hexagonal Zr in P6$_3$/mmc, hexagonal, Se at infinite dilution by ML-r2SCAN -> heat of solution from its element -1.16 eV